Machine-learning estimates, not calculations

Q: What does ML-predicted HSE06 give for S at an O site beside In on the Zr site in baddeleyite (ZrO2)?
A: The binding energy (positive if they attract) (between neutral defects) is 1.62 eV.

Task: estimate the ML-predicted HSE06 result for the nearest-neighbour configuration of one Ta atom in place of a host Sn atom and Ni at an interstitial site in rutile SnO2.
Answer: E_B (neutral) 0.17 eV

Q: What does ML-predicted HSE06 give for the 1NN complex of substitutional Ga on the Zn site with a single P atom replacing Zn in wurtzite ZnO (P63mc) (remark: shallow levels aren't counted)?
A: The transition level for +4/+2 relative to the VBM is 1.33 eV.

Task: estimate the ML-predicted HSE06 result for the nearest-neighbour pair of S at a site normally held by O and the Na interstitial in HfZrO4 (Pc) (an ordered alloy) (remark: shallow levels aren't counted).
Answer: ε(+7/+5) − E_V 0.89 eV

Q: What does estimated HSE06 give for one Lu atom in place of a host Zn atom in the first coordination shell of F at an interstitial site in InGaZnO4 (P2/m) (an ordered alloy)?
A: The E_B (neutral) is 2.98 eV.

Task: estimate the surrogate HSE06 result for substitutional B on the C site adjacent to Se occupying one C site in diamond (C) (remark: shallow levels aren't counted).
Answer: E(0/-1) − E_VBM 4.64 eV

Q: What does surrogate HSE06 give for a complex of a single P vacancy and one Re atom in place of a host In atom at nearest-neighbour separation in zinc-blende InP (F-43m)?
A: The binding energy (positive if they attract) (Re_In(+1) + v_P(+1) → Re_In–v_P(+2)) is 0.21 eV.

Task: estimate the surrogate HSE06 result for Hf on Al's site next to interstitial K in α-Al2O3.
Answer: binding energy (positive if they attract) (Hf_Al(+1) + K_i(+1) → Hf_Al–K_i(+2)) -0.24 eV

Task: estimate the estimated HSE06 result for a Ca atom occupying a Hf site paired with a Fe atom occupying a Hf site in monoclinic HfO2 (remark: shallow levels aren't counted).
Answer: transition level for -2/-3 relative to the VBM 1.8 eV

Q: What does ML-HSE06 give for a single Zn atom replacing Si and substitutional Ga on the Si site side by side in β-Si3N4?
A: The binding energy for E_F pinned at the valence band's top is 0.39 eV.

Q: What does surrogate HSE06 give for Be on Si's site next to interstitial Na in quartz (SiO2) (P3221)?
A: The neutral complex dissociation energy is 7.16 eV.

Q: What does ML-predicted r2SCAN give for Ba on Si moving with a neighbouring V_Si carrying total charge -4 in silicon?
A: The diffusion barrier is 2.63 eV.

Q: What does estimated HSE06 give for the first-neighbour pair formed by Mn at a site normally held by C and Cu at an interstitial site in 4H-SiC (remark: shallow levels aren't counted)?
A: The +1/0 level, VBM-referenced is 1.55 eV.

Task: estimate the ML-HSE06 result for the nearest-neighbour configuration of the Fe_i defect and the Ca_In substitutional defect in bixbyite In2O3 (Ia-3).
Answer: pair binding energy at total charge 0 0.73 eV

Task: estimate the estimated HSE06 result for the Ti_Be-Zr_Be pair in wurtzite BeO (P63mc) (remark: shallow levels aren't counted).
Answer: transition level for -1/-2 relative to the VBM 8.48 eV

Q: What does ML-predicted HSE06 give for substitutional C on the Y sublattice paired with a Sc_Y substitution in cubic Y2O3 (remark: shallow levels aren't counted)?
A: The thermodynamic charge transition level (-1/-3) from the valence band is 4.64 eV.

Q: What does estimated HSE06 give for the C_i-F_i pair in 2H-MoS2?
A: The binding energy of the pair in charge state -1 is 0.7 eV.

Task: estimate the ML-HSE06 result for the C interstitial next to Cu substituting for Ga in zinc-blende GaAs.
Answer: energy gain upon Cu_Ga(-2) + C_i(0) → Cu_Ga–C_i(-2) 0.47 eV

Q: What does ML-predicted HSE06 give for antimony on the germanium site next to a nitrogen atom at an interstitial site in germanium (remark: shallow levels aren't counted)?
A: The thermodynamic charge transition level (+1/0) from the valence band is 0.19 eV.

Q: What does estimated r²SCAN give for migration of the vanadium interstitial in ZrSiO4 (I41/amd) (zircon-type, q=+2)?
A: The migration barrier is 0.88 eV.

Task: estimate the ML-predicted HSE06 result for Mo occupying one Ga site and Ca occupying one Ga site on neighbouring sites in wurtzite GaN.
Answer: binding energy (positive if they attract) (between neutral defects) 2.68 eV

Task: estimate the ML-predicted HSE06 result for yttrium substituting for gallium next to a vacancy on the gallium site in zinc-blende GaSb (F-43m) (remark: shallow levels aren't counted).
Answer: transition level above valence band (0/-1) 0.04 eV

Task: estimate the surrogate r2SCAN result for He(i) in fcc Ir.
Answer: migration barrier 0.44 eV

Task: estimate the ML-predicted HSE06 result for the Pt_Ge substitutional defect and interstitial H on neighbouring sites in zinc-blende SiGe (an ordered alloy) (remark: shallow levels aren't counted).
Answer: transition level above valence band (-1/-2) 1.07 eV

Task: estimate the ML-predicted r2SCAN result for Cr on interstitial sites, q = +1 in wurtzite AlN.
Answer: migration barrier 2.04 eV

Task: estimate the ML-predicted HSE06 result for F on O's site next to Ga on O's site in cuprite (Cu2O) (remark: shallow levels aren't counted).
Answer: transition level above valence band (+2/0) 0.67 eV

Task: estimate the ML-HSE06 result for an As_Te substitution paired with a Cl interstitial in zinc-blende CdTe (remark: shallow levels aren't counted).
Answer: transition level above valence band (0/-2) 1 eV

Task: estimate the ML-predicted HSE06 result for a Ni_i interstitial beside a vacant calcium site in fluorite CaF2 (remark: shallow levels aren't counted).
Answer: thermodynamic charge transition level (+2/+1) from the valence band 1.22 eV

Task: estimate the ML-estimated HSE06 result for Y_Zn bound to a nearest-neighbour Zn vacancy carrying total charge -1 in ZnTe (F-43m) (zinc-blende).
Answer: energy barrier for diffusion (excluding formation) 1.48 eV

Q: What does ML-predicted HSE06 give for the Lu_B-Co_i pair in cubic BN (remark: shallow levels aren't counted)?
A: The E(+2/+1) − E_VBM is 1.95 eV.

Task: estimate the ML-estimated HSE06 result for a substitutional Ta impurity at the W site next to vanadium in an interstitial position in 2H-tungsten diselenide.
Answer: binding energy (positive if they attract) (Ta_W(-1) + vanadium_i(+2) → Ta_W–vanadium_i(+1)) 0.89 eV